Estimates, from a fitted model

# ML-estimated electrical resistivity [μΩ cm]; ML-estimated thermal conductivity [W m⁻¹ K⁻¹]; ML-estimated atomic volume [Å³ per atom]; ML-estimated Debye temperature [K]; ML-estimated bulk modulus [GPa]
TmV3 = 113, 7.7, 17.18, 240, 103
GeSbSn (P4/nmm) = 53, 17, 26.7, 210, 48.6
Mn2InB2 = 297, 11, 10.99, 460, 114
YbPd2S = 59, 9, 17.32, 210, 112
Cu2Sn = 8.3, 90, 15.44, 290, 103
Ta6Ge6Au = 94, 10, 16.45, 360, 192
Cu0.94P0.06 = 8.5, 90, 11.77, 330, 139
Sr3PbN = 473, 1.7, 28.7, 230, 45.5
LaGaPt3 = 40.2, 20, 18.45, 240, 141
MgB1.79C0.21 = 20.2, 54, 9.64, 1000, 143
Tb2Ta6CdLa5Fe7 = 182, 2.5, 20.8, 210, 87
Fe6AlGe = 55, 19, 12.20, 430, 140
PrB2Ru2C = 64, 18, 12.63, 420, 197
DyB2Rh2C = 59, 21, 12.15, 360, 202
ErCoAl = 80, 12, 17.71, 300, 91
Zr2GeC (P63/mmc) = 37.0, 26, 16.06, 470, 167
NiCuGe (Pna21) = 25.6, 31, 12.43, 350, 145
EuNiSb = 122, 9, 22.7, 230, 65
YbBPt3 = 41.0, 20, 14.89, 220, 194
Na1.8Si0.4Mo5.6Se6 = 157, 1.4, 21.2, 210, 44.5
Li2CdPt = 7.7, 100, 15.25, 240, 74
Li2EuCd2Ge2 = 107, 6.3, 20.8, 240, 46.0
RbFe2Sb2 = 286, 2.2, 25.4, 200, 34.9
CeSbPd2 = 114, 7.1, 20.8, 200, 99